Surrogate-model predictions

film of Nb2GaC(0001) on AgBr(100) by ML-r2SCAN+rVV10 (remark: this method failed a lab check: work of separation) -> work of separation 2.24 J/m²